{"formula": "TlGeVCl₆", "sg": "P312", "xc": "ML-r2SCAN+U+rVV10 shifted to the HSE06 gap", "refractive index at 589 nm (across c)": 2.07}